These calculated values have been blurred a little, so none is exact

Calculations on one N atom in place of a host O atom with a single F atom replacing O as its nearest neighbour in α-Al2O3 with approximate HSE06 yield a binding energy associated with F_O(+1) + N_O(+1) → F_O–N_O(+2) of 0.27 eV.
With approximate HSE06, we obtain for a complex of Bi on the Si site and a F interstitial in silicon an energy gain upon Bi_Si(+1) + F_i(+1) → Bi_Si–F_i(+2) of -0.47 eV.
With approximate HSE06, we obtain for As substituting for N adjacent to the Al_Ga substitutional defect in wurtzite GaN in P63mc a binding energy (positive if they attract) (between neutral defects) of -0.76 eV.
Calculations on N occupying one O site and the As_Si substitutional defect side by side in α-quartz SiO2 with approximate HSE06 yield a pair binding energy at total charge +1 of 0.47 eV.